Predictions of a model fitted to DFT for real and hypothetical materials (not first-principles results).

* Zn0.125Cd0.6875Mg0.1875S/AlSb0.875As0.125 heterojunction grown on GaSb(001): ML-HSE06 + SOC (remark: this method failed a lab check) valence band offset E_v(Zn0.125Cd0.6875Mg0.1875S) − E_v(AlAs0.125Sb0.875) -1.56 eV